About these data: all values are estimated by a machine-learned model of the named method and are neither calculated nor measured. Some random noise has been added.

In the ML-r²SCAN description of substitutional As at the Si(100) face beneath a layer of NbC (remark: an idealized interface), the interfacial segregation energy (energy at the preferred interface site, taking the semiconductor interior as zero) is -0.9 eV.
Estimated relaxed work of adhesion for the NiAl(110)-on-B-terminated YB2(0001) interface carrying 7.4e14 atoms/cm² of Cr (remark: this method has passed no lab check, and failed one on pairs that react) (ML-r²SCAN+rVV10): about 3.1 J/m^2.
Next is an interface between In and Ge(111) containing a single Ga atom replacing Ge (remark: an idealized interface), where ML-r²SCAN puts the segregation energy (energy change on moving the dopant from inside the semiconductor to its most stable interface site) at 0.00 eV.
In ML-HSE06, the pairing energy (neutral defects, positive if bound) associated with Ca on Si's site next to interstitial Mo in diamond cubic Si (Fd-3m) is 2.49 eV.
Entry for a defect pair of a platinum interstitial and selenium on the oxygen site in rhombohedral LaAlO3: ML-HSE06 binding energy (positive if they attract) (between neutral defects) = 0.1 eV.
ML-HSE06 puts the binding energy of the complex for neutral defects (positive if bound) for a carbon–zirconium defect pair (C_i–Zr_i) in zinc blende SiGe (F-43m, ordered alloy) at 2.1 eV.
In this work, the dopant segregation energy (positive if the dopant prefers the semiconductor interior to every interface site) for interstitial Zn at the buried interface of amorphous Ga2O3-covered Si(100) (remark: an idealized interface; a learned potential made the glass) at the ML-r²SCAN level is -1.37 eV.
The film-substrate work of separation (including relaxation, with the impurity remaining on the surface where it is more stable) that ML-r²SCAN+rVV10 assigns to Au(001) deposited over B at a dose of 1.4e15 cm^-2 on Hf-terminated SrHfO3(101) (remark: this method failed a lab check: a work of adhesion's change between two substrates) is about 1.78 J/m^2.
ML-HSE06 puts the binding energy of the complex for neutral defects (energy released on pairing) for Sb on Te's site next to W on Cd's site in zinc-blende CdTe (F-43m) at 1.68 eV.
ML-r²SCAN | the Pd_i defect at the boundary between Si(100) and a film of amorphous Sc0.9Al0.1O1.5 (remark: an idealized interface; a learned potential made the glass) | dopant segregation energy | 0.0 eV
